* RhSi on β-Ga2O3(001): ML-r2SCAN with HSE06 band edges (remark: this method failed a lab check) electron injection barrier 0.51 eV
* Ta₂C/BP(001): ML-r2SCAN with HSE06 band edges (remark: this method failed a lab check) electron injection barrier 0.94 eV
* Sc₃Si₅/CdTe(110): ML-r2SCAN with HSE06 band edges (remark: this method failed a lab check) electron injection barrier 0.07 eV
* Er₅Ga₃/6H-SiC(0001): ML-r2SCAN with HSE06 band edges (remark: this method failed a lab check; 4f levels left out) electron injection barrier 0.87 eV
* LaS on AlN(000-1): ML-r2SCAN with HSE06 band edges (remark: this method failed a lab check) electron injection barrier 2.81 eV
* Ni₂In/6H-SiC(0001): ML-r2SCAN with HSE06 band edges (remark: this method failed a lab check) electron injection barrier 1.11 eV
* ScSi on H-terminated diamond(110): ML-r2SCAN with HSE06 band edges (remark: this method failed a lab check) electron injection barrier 4.62 eV
* ScNiGa₂/ZnO(0001): ML-r2SCAN with HSE06 band edges (remark: this method failed a lab check) electron injection barrier -0.84 eV
* VNi₂/CdS(0001̄): ML-r2SCAN with HSE06 band edges (remark: this method failed a lab check) electron injection barrier 0.47 eV
* CoZn13 on GaAs(001): ML-r2SCAN with HSE06 band edges (remark: this method failed a lab check) electron injection barrier 0.68 eV
* ScCu on Ge(111): ML-r2SCAN with HSE06 band edges (remark: this method failed a lab check) electron injection barrier 0.29 eV
* ZrC/SiGe(110): ML-r2SCAN with HSE06 band edges (remark: this method failed a lab check) electron injection barrier 0.64 eV
* Cr₃Ge/InAlAs₂(001): ML-r2SCAN with HSE06 band edges (remark: this method failed a lab check) electron injection barrier 0.57 eV
* PtCoO₂/Si(110): ML-r2SCAN with HSE06 band edges (remark: this method failed a lab check) electron injection barrier 0.21 eV
* Nb3Ga on ZnO(0001): ML-r2SCAN with HSE06 band edges (remark: this method failed a lab check) electron injection barrier -0.59 eV
* NiSb2 on AlP(001): ML-r2SCAN with HSE06 band edges (remark: this method failed a lab check) electron injection barrier 0.87 eV
* ZrRu/GaAs(110): ML-r2SCAN with HSE06 band edges (remark: this method failed a lab check) electron injection barrier 0.45 eV
* ZrRh3 on H-terminated diamond(111): ML-r2SCAN with HSE06 band edges (remark: this method failed a lab check) electron injection barrier 4.25 eV
* YB₂/Si(100), with segregated Te: ML-r2SCAN with HSE06 band edges (remark: this method failed a lab check) electron injection barrier 0.36 eV
* MnSi on SiGe(001): ML-r2SCAN with HSE06 band edges (remark: this method failed a lab check) electron injection barrier 0.70 eV
* Nb₃Au₂/GaN(101̄0): ML-r2SCAN with HSE06 band edges (remark: this method failed a lab check) electron injection barrier 0.78 eV
* AuSn on InGaAs2(110): ML-r2SCAN with HSE06 band edges (remark: this method failed a lab check) electron injection barrier 0.09 eV
* CaMg₂/ZnTe(001): ML-r2SCAN with HSE06 band edges (remark: this method failed a lab check) electron injection barrier 0.53 eV
* WN on AlP(001): ML-r2SCAN with HSE06 band edges (remark: this method failed a lab check) electron injection barrier 0.57 eV